Estimated by a model fitted to DFT

formula  theory  interfacial work of separation [J/m2]
P4_12_12 Ti5Si4 (001)/Pm-3m trinickel silicide (100) junction  ML-estimated r2SCAN+rVV10  4.8